| Compound | Space group | Method | Result |
|---|---|---|---|
| Mg4NiCu2Ga | R-3m | ML-r²SCAN | ε″ (interband, 1.5 eV) 27 |
| Mg9Se10 | P-1 | ML-r2SCAN+U and HSE06 | lattice contribution to the static dielectric constant 12 |
| cubic Sr2CaWO6 | - | ML-r²SCAN | cohesion energy 6.1 eV/atom |
| Cu2HgCS4 | I-42m | ML-r²SCAN | minimum phonon thermal conductivity 0.77 W m-1 K-1 |
| LiBe2GaSe4 | I-4 | ML-r2SCAN+rVV10 | electron effective mass for density of states calculations 0.7 m_0 |
| ordered ZrTe0.875Se0.125P | Cmme | ML-r²SCAN | spectral reflectance R(λ) at 650 nm 42 % |
| Cs2V2O6·H2O | Pbcm | ML-r2SCAN with spin–orbit coupling | spin-splitting energy ΔE (CB) 0 meV |
| Sc3Ag2PdZn3 | P-62m | ML-r²SCAN | ε″ (interband, 3 eV) 8 |